- AgInGeO₄ (space group I4̄, tetragonal): ML-r²SCAN and r²SCAN+rVV10 static k value 8.0